Machine-learning estimates:

With ML-DFT-r2SCAN, we obtain for BaPdPtIn2 (P4/nmm) an ω_p of 4.18 eV.
With ML-r2SCAN+rVV10, we obtain for Be2ZnTe3 (Cc) a compression modulus of 57 GPa.